Learned estimates of DFT results for materials that may not exist.

## PbLiAsS3 [No. 31]
ML-r2SCAN results
electron mass (along c): 0.43 m_e

## YAuO2 [No. 71], for T = 300 K
ML-r2SCAN results
four phonon percent of heat carrying phonons scattering: 9.9